Estimated by a model fitted to DFT

formula  functional  remark  result
TiIr3(100) deposited on osmium(10-10)  ML-estimated r2SCAN+rVV10  -  interface separation energy 5.86 J m-2
Ba2PdF6(100) deposited on lanthanum copper oxyselenide (102)  ML-estimated r2SCAN+rVV10  -  interface separation energy 0.94 J m-2
Ti2GaN(0001) deposited on LuIr2(110)  ML-estimated r2SCAN+rVV10  -  interface separation energy 5.28 J m-2
calcium metaborate (001) deposited on AlO2H(100)  ML-estimated r2SCAN+rVV10  -  interface separation energy 0.64 J m-2
Fm-3m Au(110) on I-42m Ag2BaGeS4(110)  ML-estimated r2SCAN+rVV10  this method failed a lab check: work of separation  interface separation energy 1.37 J m-2
Fm-3m Ag(111) on R-3m SrCN2(01-12)  ML-estimated r2SCAN+rVV10  this method failed a lab check: work of separation  interface separation energy 0.57 J m-2
platinum manganese (110) deposited on CaMg2Bi2(0001)  ML-estimated r2SCAN+rVV10  this method failed a lab check: work of separation  interface separation energy 1.76 J m-2
Pnma PtSi(100) on P4/mmm MnPt(001)  ML-estimated r2SCAN+rVV10  -  interface separation energy 3.55 J m-2
P63/mmc AuSn(10-11) on C2/m NbAs2(20-1)  ML-estimated r2SCAN+rVV10  -  interface separation energy 1.62 J m-2
magnesium silicon arsenide (100) deposited on InGa3N4(010) [wurtzite (11-20)]  ML-estimated r2SCAN+rVV10  -  interface separation energy 1.89 J m-2
P-3m1 Ta2C(01-11) on Fm-3m HfN(100)  ML-estimated r2SCAN+rVV10  -  interface separation energy 2.97 J m-2
trigonal silicon nitride (10-10) deposited on tricalcium tungstate (010)  ML-estimated r2SCAN+rVV10  -  interface separation energy 3.17 J m-2
P63/mcm Hf5Ge3(10-10) on Pnma LaGaO3(001)  ML-estimated r2SCAN+rVV10  this method failed a lab check: work of separation  interface separation energy 3.19 J m-2
terbium vanadate (110) deposited on CaGeN2(101)  ML-estimated r2SCAN+rVV10  -  interface separation energy 1.46 J m-2
HfW2(111) deposited on CaZn2P2(0001)  ML-estimated r2SCAN+rVV10  this method failed a lab check: work of separation  interface separation energy 3.02 J m-2
Ge2ON2(100) deposited on molybdenum diselenide (0001)  ML-estimated r2SCAN+rVV10  -  interface separation energy 0.43 J m-2
ruthenium(0001) deposited on VTc(111)  ML-estimated r2SCAN+rVV10  -  interface separation energy 5.24 J m-2
Fm-3m Co2FeAl(110) on Pnnm CrB4(101)  ML-estimated r2SCAN+rVV10  -  interface separation energy 4.03 J m-2
titanium diboride (0001) deposited on sodium(100)  ML-estimated r2SCAN+rVV10  -  interface separation energy 1.79 J m-2
bismuth(01-12) deposited on thorium monophosphide (100)  ML-estimated r2SCAN+rVV10  -  interface separation energy 1.03 J m-2
P63mc AlN(11-20) on Pm-3m Sr3BiN(100)  ML-estimated r2SCAN+rVV10  -  interface separation energy 1.48 J m-2
YPt2(110) deposited on yttrium oxide (110)  ML-estimated r2SCAN+rVV10  this method failed a lab check: work of separation  interface separation energy 1.84 J m-2
silver(110) deposited on BaCu4S3(011)  ML-estimated r2SCAN+rVV10  this method failed a lab check: work of separation  interface separation energy 1.14 J m-2
ZrW2(110) deposited on tetrapalladium sulfide (110)  ML-estimated r2SCAN+rVV10  -  interface separation energy 5.49 J m-2
Cr(110) on CoSi(110) (FeSi structure)  ML-estimated r2SCAN+rVV10  this method has passed no lab check, and failed one on pairs that react  work of interfacial separation per unit area 3.72 J m-2
Ru2Si(010) deposited on titanium aluminide (001)  ML-estimated r2SCAN+rVV10  -  interface separation energy 5.23 J m-2
polonium(100) deposited on Co2MnGa(100)  ML-estimated r2SCAN+rVV10  -  interface separation energy 2.03 J m-2
nickel disilicide (110) deposited on ScRh3(110)  ML-estimated r2SCAN+rVV10  -  interface separation energy 4.36 J m-2
cubic copper(I) iodide (100) deposited on Cu2ZnGeTe4(001)  ML-estimated r2SCAN+rVV10  -  interface separation energy 0.54 J m-2
PtCoO2(0001) deposited on silver(100)  ML-estimated r2SCAN+rVV10  -  interface separation energy 3.69 J m-2
ruthenium dioxide (101) deposited on niobium carbide (100)  ML-estimated r2SCAN+rVV10  -  interface separation energy 1.62 J m-2
I4/mmm SrGa4(103) on R-3m CdCN2(01-12)  ML-estimated r2SCAN+rVV10  this method failed a lab check: work of separation  interface separation energy 0.69 J m-2